Surrogate-model predictions

Within ML-HSE06, the Al–Fe complex (Al_Si–Fe_Si) in β-Si₃N₄ (No. 176) (remark: shallow levels aren't counted) is found to have a (2−/3−) thermodynamic transition level above the valence band edge of 4.57 eV.